Machine-learning estimates, not calculations

Compound	System	Functional	Result
zinc-blende BAs	Ge_B-Cl_i complex	estimated HSE06	binding energy in the neutral charge state 1.33 eV
wurtzite ZnO	nearest-neighbour pair of one C atom in place of a host O atom and the Hf_Zn substitutional defect	ML-predicted HSE06	complex binding energy with E_F at mid-gap 0.67 eV